| Formula | Symmetry | Method | Negative of the ratio of the real to the imaginary part of the permittivity at 633 nm |
|---|---|---|---|
| TaTi3Zn15Pd5 | F-43m | ML-r2SCAN meta-GGA | 0.13 |